Values estimated by a neural network for real and hypothetical materials:

monoclinic ScMnSi2 in P2_1/m by ML-DFT (r2SCAN) => modulus of rigidity 72 GPa
LiZnN in P21/c by ML-DFT (r2SCAN) => modulus of rigidity 65 GPa
monoclinic NiSbO(PO4) in P2_1/c by ML-r2SCAN+U => modulus of rigidity 43.2 GPa
tetragonal Ca3Pd15Bi2 in P4/mmm by ML-DFT (r2SCAN) => modulus of rigidity 38.8 GPa
HfGe3O8 in P-1 by ML-DFT (r2SCAN) => modulus of rigidity 117 GPa
tetragonal TiFeI2 in P4/mmm by ML-DFT (PBEsol) => modulus of rigidity 18.2 GPa
LaScCu10 in Pmmm by ML-DFT (r2SCAN) => modulus of rigidity 41.4 GPa
monoclinic In8CoPt2 in C2/m by ML-DFT (r2SCAN) => modulus of rigidity 29.2 GPa
monoclinic Rh2Ga9 in P2_1/c by ML-DFT (r2SCAN) => modulus of rigidity 52 GPa
hexagonal Y2CdN in P6_3/mmc by ML-DFT (r2SCAN) => modulus of rigidity 37.4 GPa
trigonal LaSc(AsO4)2 in P-3m1 by ML-DFT (r2SCAN) => modulus of rigidity 40.3 GPa
orthorhombic Ni12SiSb3 in Pmm2 by ML-DFT (r2SCAN) => modulus of rigidity 65 GPa